Estimates, from a fitted model

Table. ML-estimated band gap [eV].
GaB12 is 1.89
Cs2ZnBi1.88Ga0.12Se5 is 1.39
Rb2Co3SiFe2S8 is 1.22
B24H56BiI9P4 is 3.62
Fdd2 Zr0.85Ge0.15P2S6 is 2.12
SmAs2RhO8 is 2.48
Cd0.2Ba0.8O is 3.53
Li3CaGa2Sb3S10 is 2.24
CaZn4.7Cd0.3As4 is 0.87
R-3m AuAlO2 is 2.40
Li2VAgS4 is 1.69
Al5GeIn4Se12 is 2.13
BrO4Sb3 is 2.90
Rb2SnI3Br3 is 1.62
P2_1/c KTaS3 is 1.17
Cmcm Ge2Te5W is 0.30
P6_3/mmc In0.97Ga0.03Se is 1.34
AgBi0.09Se2Sn0.91 is 0.68
Cu1.92O0.702S0.078Br0.3 is 2.04
ZrSnTe4 is 0.36
Sr2MgN2 is 1.72
Nd8As2S15 is 2.26
P-1 Dy2Pd2O7 is 1.48
Cu3BiS3F3 is 1.14